Machine-learning estimates, not calculations

Calculations on the (Ga<sub>Al</sub>–Na<sub>i</sub>) defect complex in wurtzite aluminium nitride with ML-HSE yield a complex binding energy (E<sub>F</sub> at the VBM, positive = bound) of 0.09 eV.